formula, space group, case, theory, remark, (+/0) donor level above the valence band [eV]
Y₆MoO₁₂, R3̄, interstitial O (Oᵢ), ML-r²SCAN with HSE06 band edges, further charges may be stable, 1.08